Properties predicted by machine learning for materials that may not exist

Fm-3m LiCl(100) on Fd-3m Gd2Ti2O7(100)
functional: ML-r2SCAN+rVV10 with HSE06 band edges
remark: 4f levels left out
valence band lineup (LiCl measured from Gd2Ti2O7): -0.16 eV

rhombohedral CaPtF6(01-12) grown on β-PbF2(110)
functional: ML-r2SCAN+rVV10 with HSE06 band edges
valence band lineup (CaPtF6 measured from PbF2): -1.12 eV